ML estimates (not calculations)

Formula & Functional & Remark & Interface separation energy [J/m2] \\
\hline
Nb(110) on top of MnP-structured PtSi(111) & ML-r2SCAN+rVV10 & this method failed a lab check & 3.96 \\
Ce(111) on top of fluorite-structured CaF$_2$(111) & ML-r2SCAN+rVV10 & this method failed a lab check & 0.61 \\
Ag(001) on top of Al-terminated γ-LiAlO2-structured LiAlO$_2$(101) & ML-r2SCAN+rVV10 & this method failed a lab check & 0.97 \\
Cu(111) on top of zircon-structured YVO$_4$(110) & ML-r2SCAN+rVV10 & this method failed a lab check & 0.71 \\
TiN(001) on MgAl2O4(001) (spinel structure) & ML-r2SCAN+rVV10 & this method failed a lab check & 1.03 \\
TiN(001) on top of Hf-terminated orthorhombic perovskite-structured SrHfO$_3$(010) & ML-r2SCAN+rVV10 & this method failed a lab check & 2.20 \\
Rh(001) on top of FeSi-structured CoSi(001) & ML-r2SCAN+rVV10 & this method failed a lab check & 4.76 \\
AgMg(110) on top of rock salt-structured KBr(110) & ML-r2SCAN+rVV10 & this method failed a lab check & 0.36 \\
Pd(001) on top of rutile-structured ZnF$_2$(110) & ML-r2SCAN+rVV10 & this method failed a lab check & 0.78 \\
Pb(001) on top of fluorite-structured SrF$_2$(111) & ML-r2SCAN+rVV10 & this method failed a lab check & 0.26 \\
Pd(001) on top of spinel-structured ZnGa$_2$O$_4$(001) & ML-r2SCAN+rVV10 & this method failed a lab check & 1.41 \\
Pd(111) on Nb2C(0001) (anti-CdI2 structure) & ML-r2SCAN+rVV10 & this method failed a lab check & 5.41 \\